# Estimates from a network trained on simulations for real and hypothetical materials

Calculations on CuNiCoFeO4 [P4/nmm] with ML-r²SCAN+U yield an elastic modulus c11 of 255 GPa. Calculations on Mn2Sn9 [P21/c] with ML-r²SCAN yield a bulk resistivity × electron mean free path of 26.6 ×10⁻¹⁶ Ω m². Calculations on Y2Ni4ZnSi3 [Cmmm] with ML-r²SCAN yield a mean atomic volume of 15.0 Å^3/atom. Calculations on Sr25Ca6Mg6Ag12 [I4/mmm] with ML-r²SCAN yield an ε2^inter(1.5 eV) of 11.5. With ML-r²SCAN+rVV10, we obtain for BaO (110) covered by Re (0001) an interface distance d_int of 2.13 angstrom. With ML-r²SCAN, we obtain for Sc3Au [Pnma] an ωp,min of 0.76 eV. Calculations on CuCrF5 [C2/m] with ML-r²SCAN+U yield a minimum lattice contribution to the thermal conductivity of 1.23 W/(m K). Calculations on La3HfZn6Pt14Rh2 [I4/mmm] with ML-r²SCAN yield a L* value of 79.8. Calculations on Sb5Cl3O5F2 [Pnma] with ML-r²SCAN yield a cohesion energy of 3.67 eV per atom. With ML-r²SCAN, we obtain for In6SbAs2PS7 [P-1] a bandgap (r2SCAN, SOC not included) of 1.10 eV. Calculations on IrLa3Cu2 [P4/mmm] with ML-r²SCAN (remark: probably metallic, and in good metals electrons carry most of the heat) yield a minimum lattice contribution to the thermal conductivity of 0.413 W/(m K). Calculations on Na2V3Sb3O16 [C2/m] with ML-r²SCAN shifted to the HSE06 gap yield a direct absorption onset at α = 10 μm⁻¹ of 4.58 eV.